Calculated results with some random noise added

Formula & Case & Functional & Remark & Result \\
\hline
silicon & Al on Si's site next to In on Si's site & approximate HSE06 & - & energy of the 0/-1 transition below the conduction band bottom 0.7 eV \\
α-Al2O3 & V_Al vacancy & approximate HSE06 & v_Al can rearrange into a lower defect & energy of the -1/-2 transition below the conduction band bottom 6.09 eV \\